Surrogate-model predictions

| formula | symmetry | case | functional | remark | result |
|---|---|---|---|---|---|
| zircon-type ZrSiO4 | - | antimony hopping between interstitial positions, -1 charge state | surrogate r²SCAN | - | migration barrier 0.47 eV |
| InP | - | scandium–copper defect pair (Sc_In–Cu_i) | ML-HSE | - | E_bind (energy released on pairing) for neutral defects 0.11 eV |
| hexagonal BN | - | magnesium–phosphorus defect pair (Mg_B–P_N) | ML-predicted HSE | - | E_bind (energy released on pairing) for neutral defects 1.41 eV |
| bixbyite Y2O3 | - | V_Y-mediated Ni_Y diffusion, -2 charge state | ML-r²SCAN | - | migration barrier 2.39 eV |
| alpha-quartz SiO2 | P3221 | As on Si's site next to Ca on Si's site | ML-estimated HSE | - | E_bind (energy released on pairing) for neutral defects 3.96 eV |
| ordered zinc-blende In0.5Ga0.5As | - | boron hopping between interstitial positions, -1 charge state | ML-predicted r²SCAN | - | migration barrier 1.02 eV |
| 4H-SiC | P63mc | Ge on Si's site next to Pd on Si's site | ML-estimated HSE | shallow levels aren't counted | acceptor ionization energy (−/0) 1.18 eV |
| 2H-WSe2 | P63/mmc, #194 | germanium–sodium defect pair (Ge_W–Na_i) | ML-HSE | - | E_bind (energy released on pairing) for Fermi energy at mid-gap 0.86 eV |
| orthorhombic Si2N2O | Cmc21, #36 | gallium–fluorine defect pair (Ga_Si–F_i) | surrogate HSE | - | E_bind (energy released on pairing) for neutral defects 1.22 eV |
| HfZrO4 | Pc | Li on Hf's site next to interstitial K, an ordered alloy | ML-estimated HSE | shallow levels aren't counted | transition level (2−/0) above Ev 1.43 eV |
| wurtzite BeO | - | germanium hopping between interstitial positions, +2 charge state | ML-estimated HSE | - | migration barrier 1.31 eV |
| beta-Ga2O3 | - | beryllium–tantalum defect pair (Be_Ga–Ta_Ga) | estimated HSE | - | E_bind (energy released on pairing) for Fermi level at the host's own trapped hole's level -0.08 eV |